Output of a DFT surrogate for real and hypothetical materials (not simulated directly).

[ML-DFT-PBEsol] cubic Zr4Sc2Si (space group Fd-3m, #227): bulk modulus B_0 = 92 GPa
[ML-DFT-r2SCAN] Y7Pd5 (space group C2/m): bulk modulus B_0 = 71 GPa
[ML-r2SCAN+rVV10] CaAu2Se2 (space group I41/amd): bulk modulus B_0 = 45.2 GPa
[ML-DFT-r2SCAN] RuIrCu (space group Pma2): bulk modulus B_0 = 277 GPa
[ML-r2SCAN+rVV10] tetragonal In2Ga6Ni3Sb11Au (space group I4/mmm, #139): bulk modulus B_0 = 68 GPa
[ML-DFT-r2SCAN] BaCu2ZrS4 (space group Pnma): bulk modulus B_0 = 57 GPa
[ML-DFT-r2SCAN] orthorhombic Co6MgP4 (space group Cmc2_1, #36): bulk modulus B_0 = 200 GPa
[ML-r2SCAN+rVV10] monoclinic Ba3SrSnGe3S3O9 (space group P2_1, #4): bulk modulus B_0 = 60 GPa